{"formula": "Sr3V2Zn4Au6S4", "sg": "C2/m, no. 12", "xc": "ML-DFT (r2SCAN)", "plasma frequency [eV]": 2.34}
{"formula": "LiPdZn", "sg": "Cmcm", "xc": "ML-DFT (r2SCAN)", "plasma frequency [eV]": 6.45}
{"formula": "Mg2Ti4BRh16Au2", "sg": "P4/mmm, no. 123", "xc": "ML-DFT (r2SCAN)", "plasma frequency [eV]": 4.11}
{"formula": "PdLiSb2", "sg": "P-3m1, no. 164", "xc": "ML-DFT (r2SCAN)", "plasma frequency [eV]": 5.59}
{"formula": "La4Rh", "sg": "I4/m, no. 87", "xc": "ML-DFT (r2SCAN)", "plasma frequency [eV]": 2.83}
{"formula": "Hf3Zr6N3O2", "sg": "P-1, no. 2", "xc": "ML-r2SCAN+U", "plasma frequency [eV]": 2.74}
{"formula": "Ca2Pt2Sb", "sg": "C2/c", "xc": "ML-DFT (r2SCAN)", "plasma frequency [eV]": 2.86}
{"formula": "La4SnSeS2", "sg": "P2/m, no. 10", "xc": "ML-r2SCAN+rVV10", "plasma frequency [eV]": 3.13}
{"formula": "Zn2GaSiNi15Pt", "sg": "R-3m, no. 166", "xc": "ML-DFT (r2SCAN)", "plasma frequency [eV]": 3.75}
{"formula": "TiTa6Ru2", "sg": "C2/m", "xc": "ML-DFT (r2SCAN)", "plasma frequency [eV]": 4.57}
{"formula": "Au2NbRh3", "sg": "P4/mmm, no. 123", "xc": "ML-DFT (r2SCAN)", "plasma frequency [eV]": 4.93}
{"formula": "Y2CMg", "sg": "P2_1/m, no. 11", "xc": "ML-DFT (r2SCAN)", "plasma energy in r2SCAN [eV]": 2.39}
{"formula": "Fe3Sn2S2", "sg": "P-4m2, no. 115", "xc": "ML-DFT (r2SCAN)", "plasma frequency [eV]": 2.32}
{"formula": "Sc2Fe3Co", "sg": "R-3m", "xc": "ML-DFT (r2SCAN)", "plasma frequency [eV]": 3.75}
{"formula": "Y2Nb9Zn4Ga5Fe24", "sg": "P4/mmm, no. 123", "xc": "ML-r2SCAN, from the Fermi surface", "mean plasma frequency [eV]": 2.02}
{"formula": "Sr4LaMo2S7", "sg": "Pmm2, no. 25", "xc": "ML-DFT (r2SCAN)", "plasma frequency [eV]": 1.63}
{"formula": "MgRhCuGa", "sg": "F-43m, no. 216", "xc": "ML-DFT (r2SCAN)", "plasma frequency [eV]": 7.28}
{"formula": "NbRh2Pt", "sg": "P4/mmm", "xc": "ML-DFT (r2SCAN)", "plasma frequency [eV]": 4.81}
{"formula": "Au2Sb3", "sg": "P2_1/m, no. 11", "xc": "ML-r2SCAN+rVV10", "plasma frequency [eV]": 5.20}
{"formula": "CoPd2Te6", "sg": "C2/m, no. 12", "xc": "ML-r2SCAN+rVV10", "plasma frequency [eV]": 3.41}
{"formula": "SrRh2Sb2", "sg": "I4/mmm", "xc": "ML-DFT (r2SCAN)", "plasma frequency [eV]": 3.98}
{"formula": "Zr5Mn4Zn", "sg": "Cmcm", "xc": "ML-DFT (r2SCAN)", "plasma frequency [eV]": 2.48}
{"formula": "La4Al5AgPd2Au2", "sg": "Pm, no. 6", "xc": "ML-DFT (r2SCAN)", "plasma frequency [eV]": 3.05}
{"formula": "Y2Mg3B4Ir2Rh5", "sg": "P3m1", "xc": "ML-DFT (r2SCAN)", "plasma frequency [eV]": 3.73}
{"formula": "Mg32Ir8Pd3O", "sg": "Immm, no. 71", "xc": "ML-DFT (r2SCAN)", "plasma frequency [eV]": 3.52}
{"formula": "Pt6PdAs3", "sg": "Cm, no. 8", "xc": "ML-DFT (r2SCAN)", "plasma frequency [eV]": 3.12}
{"formula": "Pd2Pt3Fe2", "sg": "C2/m, no. 12", "xc": "ML-DFT (r2SCAN)", "plasma frequency [eV]": 4.61}
{"formula": "Hf4Zr26In2SnPt3", "sg": "P-4m2, no. 115", "xc": "ML-DFT (r2SCAN)", "plasma frequency [eV]": 2.32}
{"formula": "BaMgIrGa2", "sg": "P4/mmm, no. 123", "xc": "ML-DFT (r2SCAN)", "plasma frequency [eV]": 2.81}
{"formula": "MoAuAl2", "sg": "P4/mmm", "xc": "ML-DFT (r2SCAN)", "plasma frequency [eV]": 4.85}
{"formula": "SnGe2Ag", "sg": "P4mm, no. 99", "xc": "ML-DFT (r2SCAN)", "plasma frequency [eV]": 6.26}
{"formula": "V5Cr5Mo", "sg": "Amm2, no. 38", "xc": "ML-DFT (r2SCAN)", "plasma frequency [eV]": 4.74}